A fitted model's guesses for known or invented materials

Calculations on LaTiIrO5 (P42/m) with ML-r2SCAN yield a V/N of 12.9 Å³ per atom.
With ML-r2SCAN, we obtain for Cu2PtRuO5 (Pm) a solar absorptance αs (opaque) of 64.4 %.
Calculations on monoclinic TiNiB (C2/m) with ML-r2SCAN yield a maximum integrated spin magnetization within an atomic sphere of 0.32 μ_B.
Calculations on the La(111)/ZrSiO4(101) (zircon structure) interface with ML-r2SCAN+rVV10 (remark: this method failed a lab check) yield a wetting angle θ of 22 deg.